ML-DFT-r2SCAN gives Li2Cd5Sn2Te5Se3 (Cmm2) an elastic tensor component C44 of 12.1 GPa.